Surrogate-model predictions

We ran ML-predicted r2SCAN+rVV10 on Pmmn Ag3Sn(100) on Pm-3n Mo3Ge(111) and found that its work of separation is 2.85 J/m².

We ran ML-predicted r2SCAN+rVV10 on tetragonal MoO2 (001) on an ErSb (100) substrate and found that its work of separation is 1.51 J/m².